Machine-learning estimates, not calculations

monoclinic HfO2, As on Hf's site next to a vacancy of Hf by ML-estimated HSE06 → binding energy (Fermi level at the conduction band's bottom) -1.52 eV